Estimated by a model fitted to DFT

With estimated r2SCAN+rVV10, we obtain for Cr2AlC (0001) [P6_3/mmc] deposited on ScAlO3 (110) [Pnma] (remark: this method failed a lab check: work of separation) a work of separation of 2.02 J/m².

Calculations on Be (0001)/rock salt-structured TiN (001) with estimated r2SCAN+rVV10 (remark: this method has passed no lab check, and failed one on pairs that react) yield a work of separation of 1.69 J/m².

With estimated r2SCAN+rVV10, we obtain for NbAu2 (10-11) [P6/mmm] deposited on MgI2 (0001) [P-3m1] (remark: this method failed a lab check: work of separation) a work of separation of 0.42 J/m².

With estimated r2SCAN+rVV10, we obtain for VRh3 (110) [Pm-3m] deposited on Ti5Si3 (10-10) [P6_3/mcm] a work of separation of 5.64 J/m².

Calculations on NdHg (110) [Pm-3m] deposited on Nb3Pt (110) [Pm-3n] with estimated r2SCAN+rVV10 yield a work of separation of 2.96 J/m².

With estimated r2SCAN+rVV10, we obtain for Cmcm HfGe2(021) on P-4m2 Si3Ge(210) [diamond structure (310)] (remark: this method failed a lab check: work of separation) a work of separation of 1.81 J/m².

Calculations on GdScO3 (110) [Pnma] deposited on LaInO3 (110) [Pnma] with estimated r2SCAN+rVV10 yield a work of separation of 3.52 J/m².

With estimated r2SCAN+rVV10, we obtain for Cr2AlC (10-10) [P6_3/mmc] deposited on InN (11-20) [P6_3mc] (remark: this method failed a lab check: work of separation) a work of separation of 1.79 J/m².

Calculations on I4/mmm TiGa3(001) on Pm-3m TmMg(100) with estimated r2SCAN+rVV10 yield a work of separation of 3.22 J/m².

Calculations on Pa-3 PdAs2(110) on R-3m KYS2(10-14) with estimated r2SCAN+rVV10 (remark: this method failed a lab check: work of separation) yield a work of separation of 0.53 J/m².

With estimated r2SCAN+rVV10, we obtain for Ir(001) on C(001) (diamond structure) (remark: this method failed its lab check) a work of separation of 4.08 J/m².

Calculations on Pt (001)/B-ended aluminium diboride-structured AlB2 (0001) with estimated r2SCAN+rVV10 (remark: this method has passed no lab check, and failed one on pairs that react) yield a work of separation of 3.76 J/m².

Calculations on TlAgTe (100) [Pnma] deposited on ZnPtF6 (01-12) [R-3] with estimated r2SCAN+rVV10 yield a work of separation of 0.6 J/m².

With estimated r2SCAN+rVV10, we obtain for RuAl2 (001) [Fddd] deposited on RbLuS2 (0001) [R-3m] a work of separation of 0.36 J/m².

Calculations on Pnma Ni2Si(100) on P4/mmm NbRu(110) with estimated r2SCAN+rVV10 yield a work of separation of 4.38 J/m².

Calculations on Fe2B (101) [I4/mcm] deposited on Co (10-10) [P6_3/mmc] with estimated r2SCAN+rVV10 yield a work of separation of 4.74 J/m².

With estimated r2SCAN+rVV10, we obtain for P-3m1 PdTe2(0001) on Fd-3m MgCu2(111) a work of separation of 1.71 J/m².

With estimated r2SCAN+rVV10, we obtain for IrSi (101) [Pnma] deposited on Ir (110) [Fm-3m] a work of separation of 4.47 J/m².

With estimated r2SCAN+rVV10, we obtain for HfC (100) [Fm-3m] deposited on BaSnO3 (100) [Pm-3m] (remark: this method failed a lab check: work of separation) a work of separation of 1.62 J/m².

Calculations on IrSi (101) [Pnma] deposited on Hf2Ge (101) [I4/mcm] with estimated r2SCAN+rVV10 yield a work of separation of 3.6 J/m².

With estimated r2SCAN+rVV10, we obtain for Ar (100) [Fm-3m] deposited on CaSb2O6 (10-12) [P-31m] a work of separation of 0.15 J/m².

Calculations on LaCuOS (001) [P4/nmm] deposited on AgCl (100) [Fm-3m] with estimated r2SCAN+rVV10 yield a work of separation of 1.2 J/m².

Calculations on AlSb (111)B [F-43m] deposited on B (10-11) [R-3m] with estimated r2SCAN+rVV10 yield a work of separation of 1.99 J/m².

Calculations on I4/m Nb4N5(100) on P212121 KAs(001) with estimated r2SCAN+rVV10 (remark: this method failed a lab check: work of separation) yield a work of separation of 0.73 J/m².

With estimated r2SCAN+rVV10, we obtain for Pnma Ir2Si(001) on P63/mmc YCuO2(10-10) (remark: this method failed a lab check: work of separation) a work of separation of 1.53 J/m².

Calculations on Pm-3n W(110) on P212121 ZnO2H2(001) with estimated r2SCAN+rVV10 (remark: this method failed a lab check: work of separation) yield a work of separation of 2.1 J/m².

With estimated r2SCAN+rVV10, we obtain for YCu5 (0001) [P6/mmm] deposited on Zr5Al3C (0001) [P6_3/mcm] a work of separation of 3.52 J/m².

With estimated r2SCAN+rVV10, we obtain for P63/mmc Mo2GaC(0001) on P63mc CdS(0001)A (remark: this method failed a lab check: work of separation) a work of separation of 2.65 J/m².

With estimated r2SCAN+rVV10, we obtain for TmIn3 (110) [Pm-3m] deposited on Na2S (110) [Fm-3m] (remark: this method failed a lab check: work of separation) a work of separation of 1.16 J/m².

With estimated r2SCAN+rVV10, we obtain for ZrSiSe (001) [P4/nmm] deposited on Si2CN4 (100) [Aea2] (remark: this method failed a lab check: work of separation) a work of separation of 0.31 J/m².

With estimated r2SCAN+rVV10, we obtain for Al5C3N (0001) [P6_3/mmc] deposited on Ba2CaWO6 (101) [I4/m] a work of separation of 1.05 J/m².

With estimated r2SCAN+rVV10, we obtain for Fm-3m Pd(100) on I-4 ZnAl2Se4(001) (remark: this method failed a lab check: work of separation) a work of separation of 1.84 J/m².